Machine-learning estimates, not calculations

Calculations on LaMg(100) (Pm-3m) on a Cu6Sn5(110) (C2/c) substrate with ML-r2SCAN+rVV10 yield a work of separation of 2.35 J/m².
Calculations on C2/m Nb6C5(11-1) on P63/mmc Ti2AlC(0001) with ML-r2SCAN+rVV10 yield a work of separation of 4.05 J/m².